{"compound": "AlGaNd₂O₆", "space_group": "C2/m", "method": "ML-r2SCAN", "effective mass of holes [m_0]": 1.5}
{"compound": "C₁₈H₁₄Au₄N₂O₆", "space_group": "P2", "method": "ML-r²SCAN+rVV10", "effective mass of holes [m_0]": 2.8}
{"compound": "Cu₂Se₃O₁₂", "space_group": "C2/c", "method": "ML-r²SCAN+U", "effective mass of holes [m_0]": 8}
{"compound": "ScCeO₂Se", "space_group": "P4₂/n", "method": "ML-r2SCAN", "effective mass of holes [m_0]": 48}
{"compound": "Y₂GeS₅", "space_group": "P2₁/c", "method": "ML-r2SCAN", "effective mass of holes [m_0]": 1.4}
{"compound": "Al2HfO5", "space_group": "P2/m", "method": "ML-r2SCAN", "effective mass of holes [m_0]": 2.4}
{"compound": "Be₂ZnTe₃", "space_group": "P3m1", "method": "ML-r²SCAN+rVV10", "effective mass of holes [m_0]": 0.5}
{"compound": "ZnSi₂O₅", "space_group": "P6/mmm", "method": "ML-r2SCAN", "effective mass of holes [m_0]": 2.9}
{"compound": "KY(TeO3)2", "space_group": "Pnma", "method": "ML-r2SCAN", "effective mass of holes [m_0]": 1.6}
{"compound": "Pb4OF8", "space_group": "C2/m", "method": "ML-r²SCAN+U", "effective mass of holes [m_0]": 6}
{"compound": "CsGeBi", "space_group": "C2221", "method": "ML-r2SCAN", "effective mass of holes [m_0]": 1.4}
{"compound": "Tl2WO4", "space_group": "Pnma", "method": "ML-r²SCAN+rVV10, averaged at 300 K", "average hole effective mass [m_0]": 2.1}
{"compound": "Cs₂Se₂", "space_group": "P6̄2m", "method": "ML-r²SCAN+rVV10", "effective mass of holes [m_0]": 2.5}
{"compound": "Cd₃Cs₂Br₈", "space_group": "R3̄", "method": "ML-r²SCAN+rVV10", "effective mass of holes [m_0]": 5}
{"compound": "Ag2CdSnS4", "space_group": "P213", "method": "ML-HSE06 with spin-orbit coupling where it matters, averaged at 300 K, over all directions", "⟨mh*⟩ (HSE06) [m_0]": 1.1}
{"compound": "GaSi₃C₃N", "space_group": "C222₁", "method": "ML-r2SCAN", "effective mass of holes [m_0]": 0.8}
{"compound": "LaScTl₂S₄", "space_group": "P2/m", "method": "ML-r²SCAN+rVV10", "effective mass of holes [m_0]": 0.4}
{"compound": "Ta₃CdBaTl₃O₁₄", "space_group": "R3̄m", "method": "ML-r²SCAN+rVV10", "effective mass of holes [m_0]": 2.3}
{"compound": "Mg15MnS16", "space_group": "Im-3m", "method": "ML-r2SCAN", "effective mass of holes [m_0]": 2.7}
{"compound": "MoAgF₅", "space_group": "C2/c", "method": "ML-r2SCAN", "effective mass of holes [m_0]": 4}
{"compound": "ZnV₄N₆O₂₄", "space_group": "P2₁/c", "method": "ML-r²SCAN+U", "effective mass of holes [m_0]": 17}
{"compound": "C₁₅H₁₂O₂S", "space_group": "P1̄", "method": "ML-r²SCAN+rVV10", "effective mass of holes [m_0]": 8}
{"compound": "Li2Ag2PdCl6", "space_group": "C2/m", "method": "ML-r²SCAN+rVV10", "effective mass of holes [m_0]": 2.1}
{"compound": "Cs2SeO4", "space_group": "Pnma", "method": "ML-r²SCAN+rVV10", "effective mass of holes [m_0]": 12}
{"compound": "Al₂Ca₃O₆", "space_group": "I4/mmm", "method": "ML-r2SCAN", "effective mass of holes [m_0]": 1.1}
{"compound": "Ag₂TeSeS₂", "space_group": "Cc", "method": "ML-r2SCAN", "effective mass of holes [m_0]": 1.2}
{"compound": "VNiO₄", "space_group": "C2/m", "method": "ML-r²SCAN+U", "effective mass of holes [m_0]": 2.5}
{"compound": "AmNa₂IO₆", "space_group": "R3̄", "method": "ML-r2SCAN", "effective mass of holes [m_0]": 4}
{"compound": "NbGaF₆", "space_group": "P312", "method": "ML-r2SCAN", "effective mass of holes [m_0]": 1.5}
{"compound": "CrGe₂F₆", "space_group": "C2/c", "method": "ML-r²SCAN+U", "effective mass of holes [m_0]": 20}
{"compound": "C12H16N2O4Se", "space_group": "C2", "method": "ML-r²SCAN+rVV10", "effective mass of holes [m_0]": 9}
{"compound": "TaAl₂O₄", "space_group": "P2₁/c", "method": "ML-r²SCAN+U", "effective mass of holes [m_0]": 2.3}